Learned estimates of DFT results for materials that may not exist:

Ag(111) on top of Ta3N5(110) / ML-r2SCAN+rVV10 (remark: this method failed a lab check) / interfacial work of separation: 1.0 J/m^2
W(110) on top of PdCoO2(01−12) / ML-r2SCAN+rVV10 (remark: this method failed a lab check) / interfacial work of separation: 3.5 J/m^2